# Surrogate-model predictions for known or invented materials (not first-principles results)

- CsRb<sub>2</sub>BAs<sub>2</sub> (Cm): ML-r²SCAN+rVV10 modulus of rigidity 6.5 GPa